Surrogate-model predictions

Task: estimate the surrogate HSE result for a complex of a Sc vacancy and a C substitutional on Sc (VSc–CSc) in bixbyite scandium(III) oxide.
Answer: pairing energy (energy cost of separating the pair) for C_{Sc}⁺ + V_{Sc}⁺ → (C_{Sc}-V_{Sc})²⁺ 1.28 eV

Task: estimate the surrogate HSE result for a complex of an Y substitutional on Al and a Si substitutional on La (YAl–SiLa) in rhombohedral perovskite lanthanum aluminum oxide.
Answer: pairing energy (energy cost of separating the pair) for Si_{La}⁺ + Y_{Al}⁰ → (Si_{La}-Y_{Al})⁺ 0.57 eV

Q: What does ML-estimated HSE give for a complex of interstitial Li and a Mo substitutional on Zn (Li_{i}–Mo_{Zn}) in zincite (zinc(II) oxide)?
A: The pairing energy (energy cost of separating the pair) for Mo_{Zn}³⁺ + Li_{i}⁺ → (Mo_{Zn}-Li_{i})⁴⁺ is -1.44 eV.

Task: estimate the ML-predicted HSE result for a complex of a Si substitutional on Al and a Se substitutional on O (SiAl–SeO) in corundum (aluminium oxide).
Answer: pairing energy (energy cost of separating the pair) for Se_{O}⁺ + Si_{Al}⁺ → (Se_{O}-Si_{Al})²⁺ -0.25 eV